Estimates for ideal, clean interfaces

ML-r²SCAN+rVV10 predicts that the Ta2Te3(20-1) (C2/m)/Li(100) (Im-3m) interface has a work of separation of 1.3 J/m².